Properties predicted by machine learning (not first-principles results).

a film of tetragonal tungsten monoboride (001) on orthorhombic strontium zinc oxide (001) was studied in ML-r2SCAN+rVV10 (remark: this method failed a lab check), where its work of separation equals 1.89 J m-2. Within ML-HSE, Tb2GeB2O8 (Pbcn) is found to have a high-frequency dielectric constant ε∞ of 3.34. SnKCsF6 (P312) was studied in ML-r²SCAN, where its mh equals 29.4 m0. the molybdenum/cadmium telluride (110) contact was studied in ML-r²SCAN, where its specific interfacial energy equals 1.55 J m-2. Gd3KO4Br2 (R-3m) was studied in ML-HSE, where its high-frequency dielectric constant ε∞ equals 3.50. ZrCaO3 (Pnma) was studied in ML-r2SCAN+rVV10, averaged at 300 K, where its ⟨mh*⟩ equals 2.98 m0. A neutral potassium vacancy defect in Cd3Cu2K (P6/mmm) (K-rich) was studied in ML-r²SCAN, where its formation energy equals 1.24 eV. orthorhombic germanium selenide (001) on top of cubic thulium oxide (110) was studied in ML-r2SCAN+rVV10 with HSE06 band edges (remark: 4f levels left out), where its valence band offset ΔEv (positive if lower in the substrate) equals 3.03 eV. LaAcO2S (P3m1) was studied in ML-HSE, where its estimated energy gap equals 4.31 eV. Within ML-HSE, a thallium vacancy defect in Tl3K3B2S6 (P2_1/m) (remark: further charges may be stable) is found to have an acceptor ionization energy (0/−) of 0.34 eV. Within ML-r2SCAN+U+rVV10, V5MnCl12 (C2/m) is found to have an estimated energy gap of 2.88 eV. CoSr2NO6(110) surface (Fm-3m) (from the bulk band edges) was studied in ML-HSE, where its ionization potential equals 7.33 eV. Pt3La(100) surface (Pmmn) was studied in ML-r²SCAN, where its E_vac − EF equals 3.86 eV. a film of tetragonal HfSiS(001) on cubic calcium telluride (100) was studied in ML-r2SCAN+rVV10 (remark: this method failed a lab check), where its work of separation equals 0.35 J m-2. Rb2SnICl3 (P21) was studied in ML-r2SCAN+rVV10, where its electron effective mass equals 0.55 m0. SnTl3Na3Cl8 (R-3m) was studied in ML-r²SCAN, where its shear modulus equals 8.2 GPa. Within ML-r²SCAN, TlAs5Se8 (Cm) is found to have a shear modulus of 10.5 GPa. Eu2PI (Cm) was studied in ML-r2SCAN+rVV10, where its shear modulus equals 21.5 GPa. LiH2SeI(10-2) surface (P2_1) was studied in ML-r2SCAN+rVV10, where its ionization potential equals 6.33 eV. Within ML-r²SCAN, Be2LaGdNb20O32 (P1) is found to have a shear modulus of 71 GPa. Within an ML model of the study of adsorption in HSE06+D4 (starting from r2SCAN's structures), MgPo(10-110) surface (R-3m) is found to have a ΔE_ads of S (HSE06-D4) of -0.20 eV. Cu3GdBa4O9 (I-4m2) was studied in ML-HSE, where its estimated energy gap equals 0.14 eV. Within ML-r²SCAN, the a-Al2O3–Ir3In interface (remark: a learned potential made the glass) is found to have a work of separation W_sep without relaxation of 0.94 J m-2. Within ML-r²SCAN, Cu3AgTe4Au4Se12 (P1) is found to have a bulk elastic modulus of 27.9 GPa.